Estimated by a model fitted to DFT

## P63/mmc Mg(10-10) on Pnma LaAsTe(001)
ML-r²SCAN+rVV10 results
remark: this method failed a lab check: work of separation
work of separation: 0.9 J/m²